Surrogate-model predictions

Within surrogate r2SCAN+rVV10, P63/mmc Ru(10-10) on P63/mmc AlTi4N3(0001) is found to have a work of separation of 6.18 J/m².
Within surrogate r2SCAN+rVV10, Mo3Te4(01-12) on B(11-20) (remark: this method failed a lab check: work of separation) is found to have a work of separation of 1.39 J/m².
Within surrogate r2SCAN+rVV10, Na2Se(110) on K2PtCl4(001) is found to have a work of separation of 0.23 J/m².
Nb2AlC(0001) on ZnV2O6(001) was studied in surrogate r2SCAN+rVV10 (remark: this method failed a lab check: work of separation), where its work of separation equals 3.07 J/m².
Within surrogate r2SCAN+rVV10, Bi(0001) on Sb(0001) is found to have a work of separation of 0.47 J/m².
Within surrogate r2SCAN+rVV10, V2GaC(0001) on SiO2(100) [P41212] (remark: this method failed a lab check: work of separation) is found to have a work of separation of 3.18 J/m².
Within surrogate r2SCAN+rVV10, P4/nmm PaAs2(001) on Pm-3m YAg(110) is found to have a work of separation of 1.81 J/m².
Within surrogate r2SCAN+rVV10, CuZn(110) on top of ZrSiO4(101) (remark: this method failed a lab check: a work of adhesion's change between two substrates) is found to have a work of separation of 1.19 J/m².
Within surrogate r2SCAN+rVV10, LaMg3(110) on Si3Ge(110) [diamond structure (100)] (remark: this method failed a lab check: work of separation) is found to have a work of separation of 2.4 J/m².
Within surrogate r2SCAN+rVV10, CoGe(100) on Cr2AlC(0001) is found to have a work of separation of 4.3 J/m².
Pm-3m CuAu3(100) on I4/mmm WSi2(001) was studied in surrogate r2SCAN+rVV10, where its work of separation equals 3.03 J/m².
Within surrogate r2SCAN+rVV10, Pb(111) on Cu2GeTe3(101) is found to have a work of separation of 0.81 J/m².